Within ML-DFT-r2SCAN, Ag2MgScF7 [Imm2, #44] is found to have a highest polar longitudinal frequency of 607 cm-1.
Ti6H4Br3CsN2O3 [P21/m, #11] was studied in ML-r2SCAN+rVV10, where its estimated least direct gap equals 0.47 eV.
MnSnO4 [Pmn21, #31] (at 300 kelvin) was studied in ML-r2SCAN+U, where its median lifetime (heat carriers) equals 18.4 ps.
Within ML-r2SCAN+rVV10, BiAg2GaSe4 [I-42m, #121] is found to have an estimated least direct gap slope with log volume of 0.84 eV.
GaAlWO6 [P42nm, #102] was studied in ML-DFT-r2SCAN, where its largest shear d equals 3.5 pC/N.
Within ML-r2SCAN+rVV10, CaIn2F8 [R-3] is found to have a cohesive energy with spin-orbit coupling of 4.43 eV/atom.
Within ML-r2SCAN+rVV10, Rb2MoS4 [Pnma] (at 300 K) is found to have a four phonon percent of heat carrying phonons scattering of 22.1.
Within ML-r2SCAN+rVV10 shifted to the HSE06 gap, C6H8FNO2 [P-1] is found to have an efficiency of an ideal solar cell 0.5 μm thick by direct absorption of 0.0 %.
NaLi3SiO4 [I4/m, #87] was studied in ML-DFT-r2SCAN, where its estimated least direct gap equals 5.45 eV.
Rb2CaSrSb2 [P-4m2, #115] was studied in ML-r2SCAN + spin-orbit coupling, where its conduction spin splitting equals 0.0 meV.
Within ML-DFT-r2SCAN, ZnPt6Sb [P4/mmm, #123] is found to have an absorption of a small sphere in water (400 to 700 nm) of 9.00 μm²/μm³.
BaHo2Au2 [P21/m] was studied in ML-DFT-r2SCAN (remark: 4f levels left out), where its estimated band gap with spin-orbit coupling equals 0.00 eV.
Rb2K2P2S6 [C2/m, #12] was studied in ML-r2SCAN + spin-orbit coupling, where its valence spin splitting equals 0.00 meV.
Within ML-DFT-r2SCAN, SnMnCo4 [F-43m, #216] is found to have a reflectance (450 nm) of 53.8 %.
LaCoAl5 [P-3m1, #164] was studied in ML-DFT-r2SCAN, where its interband ε2 (1.25 eV) equals 25.2.
Within ML-DFT-r2SCAN, Y3AlP2 [Pnma, #62] is found to have a resistivity times mean free path of 36.5 ×10⁻¹⁶ Ω m².